Values estimated by a neural network

With ML-r2SCAN, we obtain for Pd₃Sc (I-4m2, #119) an estimated band-gap energy of 0.00 eV. Calculations on Ta3Rh on amorphous HfO2 with 2 O/nm² between them with ML-r2SCAN (remark: a learned potential made the glass; this method failed a lab check) yield a Φm,eff of 3.91 eV. Calculations on Na₂MnTiSe₄ (P2/m, #10) with ML-r2SCAN, quasi-harmonic to first order yield a r2SCAN-calculated average linear thermal expansivity at T = 300 K of 23.9 ppm/K. Calculations on BL ZnAl₂S₄ with ML-r2SCAN+rVV10 (remark: this method failed a lab check) yield a work of separation W_sep of 0.449 J/m2. With ML-r2SCAN+rVV10 with HSE06 band edges, we obtain for P63/mmc BN(0001) on F-43m GaAs(110) a valence-band edge of BN above that of GaAs of -1.63 eV. Calculations on a TiW(110) [bcc (110)]/Rb₂O(110) stack, lattice match 3 with ML-r2SCAN+rVV10 with HSE06 band edges (remark: this method failed a lab check) yield a ΦBn of 0.22 eV. With ML-r2SCAN+rVV10, we obtain for the (001) surface of ScGeF7 (P21) (from the bulk band edges) a VBM depth below vacuum of 11.55 eV. Calculations on Bi₂NiHfO₆ (P-1, #2) (temperature: 300 K) with ML-r2SCAN+U yield a phonon thermal conductivity of the isotopically pure crystal of 1.81 W/m·K. Calculations on Ge₂AlB₄O₁₀ (P2₁/c, #14) with ML-r2SCAN+U and HSE06 yield a static dielectric constant ε0 of 6.36. With ML-r2SCAN+rVV10, we obtain for a (001)-oriented surface of C₁₆H₁₄CaI₂O₄ (C2/c, #15) (from the bulk band edges) a VBM depth below vacuum of 5.49 eV. Calculations on IrNi on amorphous Al2O3 with 2 O/nm² between them with ML-r2SCAN (remark: a learned potential made the glass) yield an unrelaxed Wad of 1.72 J/m2. Calculations on Hf4SnMo4PC5 (P-6m2) with ML-r2SCAN yield an estimated band-gap energy of 0.00 eV. Calculations on a vacant O site (Va(O)) in Li₃(CO₃)F (R-3c, #167) with ML-HSE06 (remark: further charges may be stable) yield a (1+/0) thermodynamic transition level above the valence band edge of 2.59 eV. Calculations on diffusion of interstitial Eu in Eu₄SCl₆ (P6₃mc, #186) (ion charge: 2, path: the easiest) with ML-HSE06 on a learned potential's paths yield an activation energy for migration of 1.79 eV. With ML-r2SCAN with HSE06 band edges, we obtain for Ge(110) covered by NbGa₃ (remark: this method failed a lab check) a ΦBn of 0.55 eV. With ML-r2SCAN+rVV10, we obtain for amorphous Sn16Te84 (remark: a learned potential made the glass) a dens. of 5.93 g cm⁻³. Calculations on a (110)-oriented surface of tau-boride Hf₂Co₂₁B₆ with ML-r2SCAN yield a surface formation energy of 2.73 J/m2. Calculations on a vacant Al site (Va(Al)) in AlB₇ (Imma, #74) with ML-r2SCAN with HSE06 band edges (remark: further charges may be stable) yield a (0/1-) thermodynamic transition level above the valence band edge of 0.73 eV. With ML-r2SCAN+rVV10, we obtain for CsLaIn₂Cl₆ (R3, #146) (remark: without LO-TO splitting) a highest-frequency Γ mode without LO–TO splitting of 252 1/cm. Calculations on Sc₃Pt₆Cu₂ (Im-3m, #229) with ML-r2SCAN yield an electrical resistivity at 300 K of 23.9 μΩ cm. With ML-r2SCAN, we obtain for a (001)-oriented surface of Y₂Pd₃Cd (Pnma, #62) a work function Φ of 3.62 eV. Calculations on Tc₇BN₂ (P-6m2, #187) with ML-r2SCAN yield a bulk modulus B0 of 353 GPa. With ML-r2SCAN with HSE06 band edges, we obtain for a vacant Mg site (Va(Mg)) in magnesium germanium nitride (Pna2₁, #33) (Δμ at the growth limit of lowest defect ΔHf) (remark: further charges may be stable) a defect formation energy at mid-gap of 4.71 eV. With ML-r2SCAN, we obtain for a neutral vacant Fe site (Va(Fe)) in FeRuIr₂ (I4/mmm, #139) (Fe-rich limit) a formation enthalpy of 2.25 eV.